ML estimates for possibly hypothetical materials (not calculations)

When In0.5Al0.3125Ga0.1875As/In0.25Al0.75As on GaAs0.625Sb0.375(001) is calculated with ML-HSE06+SOC (remark: this method failed a lab check), the VBO (In$_{0.5}$Al$_{0.3125}$Ga$_{0.1875}$As relative to In$_{0.25}$Al$_{0.75}$As) is 0.23 eV.
When the InP/Cd$_{0.4375}$Zn$_{0.5625}$Se heterojunction on a (001) InP substrate is calculated with ML-HSE06+SOC (remark: this method failed a lab check), the VBO (InP relative to Zn$_{0.5625}$Cd$_{0.4375}$Se) is 0.36 eV.
When the Ge/ZnTe$_{0.625}$Se$_{0.375}$ heterojunction on a (110) GaAs substrate is calculated with ML-HSE06+SOC (remark: this method failed a lab check), the VBO (Ge relative to ZnSe$_{0.375}$Te$_{0.625}$) is 0.67 eV.
When the In$_{0.9375}$Al$_{0.0625}$As$_{0.875}$Sb$_{0.125}$/Al$_{0.125}$Ga$_{0.875}$As$_{0.125}$Sb$_{0.875}$ heterojunction on a (001) In$_{0.625}$Al$_{0.375}$As substrate is calculated with ML-HSE06+SOC (remark: this method failed a lab check), the VBO (In$_{0.9375}$Al$_{0.0625}$As$_{0.875}$Sb$_{0.125}$ relative to Al$_{0.125}$Ga$_{0.875}$As$_{0.125}$Sb$_{0.875}$) is -0.39 eV.
We ran ML-HSE06+SOC on the AlSb$_{0.4375}$As$_{0.5625}$/GaSb$_{0.25}$As$_{0.75}$ heterojunction on a (001) InP substrate (remark: this method failed a lab check) and found that its VBO (AlAs$_{0.5625}$Sb$_{0.4375}$ relative to GaAs$_{0.75}$Sb$_{0.25}$) is -0.42 eV.
When the InSb$_{0.125}$As$_{0.875}$/AlSb heterojunction on a (110) Ge substrate is calculated with ML-HSE06+SOC (remark: this method failed a lab check), the VBO (InAs$_{0.875}$Sb$_{0.125}$ relative to AlSb) is -0.12 eV.
We ran ML-HSE06+SOC on the InP$_{0.875}$As$_{0.125}$/Al$_{0.75}$In$_{0.25}$As heterojunction on a (110) InAs$_{0.5625}$P$_{0.4375}$ substrate (remark: this method failed a lab check) and found that its VBO (InAs$_{0.125}$P$_{0.875}$ relative to In$_{0.25}$Al$_{0.75}$As) is -0.11 eV.
We ran ML-HSE06+SOC on the Al$_{0.9375}$In$_{0.0625}$N/Ga$_{0.8125}$In$_{0.1875}$N heterojunction on a (0001) Al$_{0.0625}$Ga$_{0.9375}$N substrate (remark: this method failed a lab check) and found that its VBO (In$_{0.0625}$Al$_{0.9375}$N relative to In$_{0.1875}$Ga$_{0.8125}$N) is -0.79 eV.
We ran ML-HSE06+SOC on the InAs/In$_{0.375}$Al$_{0.625}$As$_{0.125}$Sb$_{0.875}$ heterojunction on a (001) GaSb substrate (remark: this method failed a lab check) and found that its VBO (InAs relative to In$_{0.375}$Al$_{0.625}$As$_{0.125}$Sb$_{0.875}$) is -0.39 eV.
When the Si$_{0.71875}$Ge$_{0.21875}$Sn$_{0.0625}$/Zn$_{0.4375}$Cd$_{0.5625}$S$_{0.6875}$Te$_{0.3125}$ heterojunction on a (110) GaAs substrate is calculated with ML-HSE06+SOC (remark: this method failed a lab check), the VBO (Si$_{0.71875}$Ge$_{0.21875}$Sn$_{0.0625}$ relative to Zn$_{0.4375}$Cd$_{0.5625}$S$_{0.6875}$Te$_{0.3125}$) is 0.64 eV.
We ran ML-HSE06+SOC on the Cd$_{0.625}$Zn$_{0.375}$Se/Mg$_{0.875}$Hg$_{0.125}$Se heterojunction on a (001) InP substrate (remark: this method failed a lab check) and found that its VBO (Zn$_{0.375}$Cd$_{0.625}$Se relative to Hg$_{0.125}$Mg$_{0.875}$Se) is 0.55 eV.
We ran ML-HSE06+SOC on AlAs0.5Sb0.5/In0.875Ga0.125P on InP(001) (remark: this method failed a lab check) and found that its VBO (AlAs$_{0.5}$Sb$_{0.5}$ relative to In$_{0.875}$Ga$_{0.125}$P) is 0.39 eV.